Calculated results with some random noise added

Crystal, Symmetry, Case, Method, Remark, Result
BeO, P63mc, "Sb migration by the interstitial mechanism, wurtzite, charge -1", approximate HSE06, -, migration barrier (within the (0 0 1) plane) 1.31 eV
SnO, P4/nmm, "Mn migration by the interstitial mechanism, tetragonal, charge +2, unpaired electrons: 5", approximate r²SCAN, -, migration barrier (within the (0 0 1) plane) 0.41 eV
monoclinic hafnium(IV) oxide, -, "O-vacancy-assisted migration of O-site N, singly negative", approximate r²SCAN, -, migration barrier (along [0 1 0]) 3.46 eV
rutile tin(IV) oxide, -, "migration of the Ga interstitial, triply positive", approximate r²SCAN, -, migration barrier (along [0 0 1]) 0.3 eV
Ga2O3, C2/m, "S migration by the interstitial mechanism, β-phase, charge 0", approximate r²SCAN, -, migration barrier (along [0 1 0]) 0.32 eV
WC-type tantalum(III) nitride, -, Ta-vacancy-assisted migration of Ta-site Cr, approximate r²SCAN, -, migration barrier (within the (0 0 1) plane) 2.96 eV
Y2O3, Ia-3, "vanadium migration by the interstitial mechanism, bixbyite, charge +2, unpaired electrons: 3", approximate r²SCAN, -, migration barrier (in all three dimensions) 2.42 eV
Si3N4, P63/m, "Ge migration by the interstitial mechanism, β-phase, charge 0", approximate r²SCAN, -, migration barrier (along [0 0 1]) 0.09 eV
rutile titanium(IV) oxide, -, "migration of the Mn interstitial, triply positive, unpaired electrons: 4", approximate HSE06, -, migration barrier (along [0 0 1]) 0.87 eV
diamond-cubic carbon, -, "C-vacancy-assisted migration of C-site Al, doubly negative, unpaired electrons: 1", approximate HSE06, The r2SCAN search in the smaller supercell gave a path whose top lies 0.2 eV above this path's highest saddle in that same cell, migration barrier (in all three dimensions) 7.48 eV
bulk 2H-tungsten(IV) sulfide, -, "migration of the vanadium interstitial, doubly positive, unpaired electrons: 3", approximate r²SCAN, "r2SCAN's barrier changed by -0.15 eV from the smaller supercell to the larger, so it may not be converged in the cell's size", migration barrier (within the (0 0 1) plane) 1.37 eV
ordered crystalline indium gallium zinc oxide, -, "migration of the B interstitial, triply positive", approximate HSE06, -, migration barrier (along [0 1 0]) 1.76 eV
GeO2, P42/mnm, "Au migration by the interstitial mechanism, rutile, charge +1", approximate r²SCAN, -, migration barrier (along [0 0 1]) 0.54 eV
zinc-blende boron nitride, -, "migration of the Be interstitial, doubly positive", approximate r²SCAN, -, migration barrier (in all three dimensions) 1.67 eV
corundum aluminum(III) oxide, -, "migration of the Si interstitial, net charge 0", approximate r²SCAN, -, migration barrier (within the (0 0 1) plane) 2.7 eV
3C-carborundum, -, "Si-vacancy-assisted migration of Si-site Al, doubly negative, unpaired electrons: 3", approximate r²SCAN, "The lowest form has the vacancy as far from the guest as the definition allows, so they may repel, and be kept together only by the definition; If the spin changes on the way, to 1 unpaired electrons, the barrier in r2SCAN could be as low as 3.68 eV; If the spin changes on the way, to 1 unpaired electrons, the barrier in HSE06 could be as low as 3.61 eV", migration barrier (in all three dimensions) 4.15 eV